crystal, space group, functional, result
sodium thulium oxide NaTmO₂, "R-3m, rhombohedral", ML-HSE, ε∞ 3.2
FeSeO₄·H₂O, "C2/c, monoclinic", ML-HSE, ε∞ 2.9
Al3SnO6, P-1, ML-PBEsol+U, ε∞ 3.6
sodium silver zirconium selenide Na₃AgZr₂Se₆, "C2/m, monoclinic", ML-HSE, ε∞ 7.1
tin molybdenum oxide SnMo₅O₈, "P2₁/c, monoclinic", ML-HSE, ε∞ 10
calcium beryllium bismuth phosphide Ca₂BeBiP, "C2/m, monoclinic", ML-r²SCAN, ε∞ 10
LiY(BH₄)₄, "P-42m, tetragonal", ML-HSE, ε∞ 2.4
C₆H₁₀O₅, "P2₁, monoclinic", ML-r²SCAN, ε∞ 2.4
sodium strontium plutonium oxide NaSr₂PuO₆, "R3, rhombohedral", ML-HSE, ε∞ 3.7
gadolinium nickel tin oxide Gd₂Ni₇SnO₁₂, "Cm, monoclinic", ML-r2SCAN and r2SCAN+rVV10, ε∞ 5.1
CsYbP2O7, P21/c, ML-HSE, ε∞ 2.5
mercury gallium selenide HgGa₂Se₄, "I-4, tetragonal", ML-HSE, ε∞ 7.1
strontium scandium indium antimonide Sr₃ScInSb₄, "Pnnm, orthorhombic", ML-r²SCAN, ε∞ 10
SrHf(BO₃)₂, "Pmc2₁, orthorhombic", ML-HSE, ε∞ 3.0
NiSbF₅, "C2/c, monoclinic", "ML-HSE06, on the structure from r2SCAN+U", ε∞ 2.5
La₂HfGaCu₆O₁₃, "Pna2₁, orthorhombic", ML-HSE, ε∞ 5.0
cesium sodium iodide Cs₂NaI₃, "Cmcm, orthorhombic", ML-r²SCAN, clamped-ion permittivity ε∞ computed with the r2SCAN functional 2.8
ZnInGaON₂, "Cc, monoclinic", ML-HSE, ε∞ 5.3
SrPS₃, "P2₁/c, monoclinic", ML-r2SCAN and r2SCAN+rVV10, ε∞ 4.5
Ba₂YCdTeAsO₉, "P-1, triclinic", ML-r²SCAN, clamped-ion permittivity ε∞ computed with the r2SCAN functional 3.8
Ba₁₆O₁₅S, "Im-3m, cubic", ML-r2SCANh, ε∞ 3.8
rubidium lithium indium fluoride Rb₂LiInF₆, "Fm-3m, cubic", ML-r²SCAN, clamped-ion permittivity ε∞ computed with the r2SCAN functional 2.2
SrPd3Hf4O12, Im-3, ML-r²SCAN, clamped-ion permittivity ε∞ computed with the r2SCAN functional 6.0
lead gallium oxide Pb₃Ga₄O₁₂, "P-1, triclinic", ML-r²SCAN, ε∞ 5.6